Formula & Symmetry & Case & Theory & Remark & Result \\
\hline
GeLaNi$_{2}$P(1 1 0) slab & I4mm, No. 107 & - & ML-r²SCAN & - & γ$_{surf}$ 1.20 J/m² \\
rhombohedral RbHoS$_{2}$(11$\bar{2}$0)/SiO$_{2}$(001) [I$\bar{4}$2d] interface, fit 2 & - & - & ML-r2SCAN+rVV10 & this method failed a lab check & work of separation 1.44 J/m² \\
HfV(PO4)3 & R-3 & - & ML-r²SCAN & - & m$_{e}$* 4.0 m_0 \\
Mg$_{6}$Se$_{5}$Te & C2/m, No. 12 & 300 K & ML-r2SCAN+rVV10 & - & isotope-pure lattice thermal conductivity (LTC) 4.0 W m-1 K-1 \\
TiRu3C & P3m1 & - & ML-r²SCAN & without LO-TO splitting & highest optical phonon frequency at Γ 618 cm⁻¹ \\
Cu$_{2}$FeO$_{2}$Se$_{2}$Sr$_{2}$ & I4/mmm, No. 139 & - & ML-r2SCAN and PBEsol+U & - & ion-clamped dielectric constant 8.0 \\
amorphous Ge20Sb13Ga44Te23 & - & - & an ML model of a learned potential & - & mass density (ρ) 5.18 g/cm^3 \\
lanthanum borate(0 1 0) slab & C2/c, No. 15 & - & ML-r²SCAN & - & ionisation energy 6.04 eV \\
stack of two ScTiSe$_{3}$ monolayers & - & - & ML-r2SCAN+rVV10 & this method failed a lab check & work of separation 0.313 J/m² \\
Ba$_{2}$GaLiO$_{16}$Tb$_{4}$Ti$_{3}$ & R3m, No. 160 & - & ML-DD-RSH-CAM with spin-orbit coupling & 4f levels left out & predicted E$_{g}$ 5.60 eV \\
magnesium tin nitride & I$\bar{4}$2d, No. 122 & chromium-for-tin substitution ($\mathrm{Cr_{Sn}}$) & ML-HSE06 & further charges may be stable & trap level E$_{t}$ − E$_{v}$ (-1/0) 2.27 eV \\
Hf$_{3}$Li$_{4}$S$_{8}$ & Ccce, No. 68 & - & ML-HSE06 & - & predicted E$_{g}$ 2.25 eV \\